## V6Ga2Mg (P-1, no. 2)
ML-r²SCAN results
unscreened plasma energy of free electrons: 2.31 eV

## Pb4InSb3O13 (R3m, no. 160)
ML-r2SCAN shifted to the HSE06 gap results
refractive index at 589 nm: 2.29

## Mg3Zr2Mn4C3 (P63/mmc, no. 194)
ML-r²SCAN results
net magnetic moment: 0.001 μB/atom

## CoNa6 (P-1, no. 2)
ML-r²SCAN results
elastic constant (C11): 15 GPa

## SrIn2(As2O7)2 (P-1, no. 2)
ML-r2SCAN+U results
gap slope with pressure: 52 meV/GPa

## HfTh3O8 (P1, no. 1), tantalum substituting for oxygen
ML-r2SCAN with HSE06 band edges results
remark: further charges may be stable
transition level below conduction band (0/-1): 1.46 eV

## K4Ba4TaNb3S16 (I4mm)
ML-r2SCAN+rVV10 results
hole mass (in the ab plane): 0.81 m_e

## Ti2Rh2InSb (I-42d)
ML-r²SCAN results
largest shear thickness coupling k2: 4.5 %

## Nb3WZn8 (P3m1, no. 156)
ML-r²SCAN results
cohesive energy with spin-orbit coupling: 3.39 eV/atom

## RhPd3In3Ga (P4/nmm, no. 129)
ML-r²SCAN results
Debye temperature: 244 K

## Zn3MnCl4Br4 (P4mm, no. 99)
ML-r²SCAN results
distance to the next conduction band of its spin: 0.36 eV

## DyRh3C(111) slab (Pm-3m, no. 221)
ML-r²SCAN results
tensile surface stress averaged over directions: 2.07 N/m

## PdRhNiTe4 (Imma, no. 74)
ML-r2SCAN+rVV10 results
reflectance (dip in reflectance): 45.8 %

## CuAu2TaTe4 (P-1, no. 2), calculated at 300 K
ML-r²SCAN results
tunnelling percent of conductivity: 5.0

## Na5TeAsO4 (P4/nmm, no. 129)
ML-r²SCAN results
elastic constant (C33): 69 GPa

## BaZnBe2(YO3)2F2 (P-3)
ML-HSE06, of the electrons alone, at long wavelengths results
refractive index: 1.82

## C14H14N2O4Zn (P-1, no. 2)
ML-r2SCAN+rVV10 shifted to the HSE06 gap results
refractive index at 589 nm: 1.79

## Nb2SiTe4 (P21/c, no. 14), nitrogen substituting for tellurium
ML-r2SCAN+rVV10 with HSE06 band edges results
remark: further charges may be stable
transition level below conduction band (0/-1): 0.17 eV

## Ca3La12YU4Pd5Au15 (Cmmm, no. 65)
ML-r²SCAN results
reflectance (633 nm): 59.6 %

## Ti2Rh3Y (P-3m1)
ML-r²SCAN results
absorption of a small sphere in water (400 to 700 nm): 12.4 μm²/μm³

## Ce3BiSnS7 (P63, no. 173), calculated at 300 K
ML-r²SCAN results
isochoric heat capacity: 1.53 MJ/(m³ K)

## AgMg(CO3)F (P-6c2, no. 188)
ML-r2SCAN shifted to the HSE06 gap results
predicted onset above band gap: 1.174 eV

## KAgZrS3 (P21/m)
ML-DD-r2SCANH with spin-orbit coupling results
excess of the least direct gap over the band gap by DD-r2SCANH: 0.068 eV

## MnFeYN3 (P3m1)
ML-r²SCAN results
largest atomic moment: 3.15 μB